Surrogate-model predictions for known or invented materials.

Q: What does ML-r2SCAN+rVV10 give for AgMg2GaTe4 (I-42m) (temp. 300 K)?
A: The lattice contribution to the thermal diffusivity is 2.22 mm²/s.

Q: What does ML-DFT-r2SCAN give for Lu3GaO6 (Cmc2_1) (temp. 300 K)?
A: The lattice contribution to the thermal diffusivity is 2.18 mm²/s.